# Learned estimates of DFT results for materials that may not exist (not first-principles results)

Calculations on Hf18.9Zr8.8Ta4.9O67.5 glass with ML-DFT-r2SCAN (remark: a learned potential made the glass) yield a dielectric constant κ (static) of 21.